compound, symmetry, system, functional, remark, result
BaSe(100) deposited on NaO(10-10), -, -, ML-r2SCAN+rVV10, this method failed a lab check, interfacial work of separation 0.69 J/m^2
BaBi2O4, R-3m, -, ML-DFT-HSE06, -, predicted band gap 3.39 eV
Ge3N4(10-10) deposited on Sr2Ge(001), -, -, ML-r2SCAN+rVV10, this method failed a lab check, interfacial work of separation 2.49 J/m^2
amorphous Sn15S85, -, -, ML-DFT-r2SCAN, a learned potential made the glass, static relative permittivity 7.6
Sn11GeSe24, P-3m1, calculated at 300 K, ML-DFT-r2SCAN, -, isotope-pure lattice thermal conductivity (LTC) 3.5 W/(m K)
MgCr3Ge6Rh3, C2/m, -, ML-DFT-r2SCAN, -, formation enthalpy -0.24 eV/atom
ordered Cs0.5K0.5Nb3O8, I4, -, ML-DFT-r2SCAN, -, mh* 5.0 m_0
Zr11Ga10, I4/mmm, "neutral Zr vacancy, μ_Zr at the Zr-rich limit", ML-DFT-r2SCAN, -, energy of formation 1.61 eV
Sb in Ag at 700 K, -, -, ML-DFT-r2SCAN, -, grain boundary segregation free energy -0.16 eV
Hf3ReTi2N, Fd-3m, -, ML-DFT-r2SCAN, -, modulus of elasticity in shear 86 GPa
Si/Si0.78125Ge0.09375Sn0.125 on Si0.90625Ge0.09375(001), -, -, ML-HSE06 with spin–orbit coupling, this method failed a lab check, barrier height for holes going from the first layer to the second layer -0.55 eV
largely disordered Cd3Al on amorphous HfSiO4, -, -, ML-DFT-r2SCAN, a learned potential made the glass, work of separation with slabs frozen at the interface geometry 0.70 J/m^2
ScMnCu4, F-43m, (100) surface plane, ML-DFT-r2SCAN, -, work function Φ 4.18 eV
K0.5Ag0.5SbO3/NaTaO3 on CaTiO3(001), -, -, an ML model of a dielectric-dependent hybrid with spin–orbit coupling, this method failed a lab check, barrier height for electrons going from the first layer to the second layer 2.43 eV
"Ge/In0.1875Ga0.8125Sb0.875P0.125, pseudomorphic on GaAs(001)", -, -, ML-HSE06 with spin–orbit coupling, this method failed a lab check, barrier height for electrons going from the first layer to the second layer 0.06 eV
AlCo7RhS8, P63/mmc, -, "ML-r2SCAN, from the Fermi surface", -, mean intraband plasma frequency 1.30 eV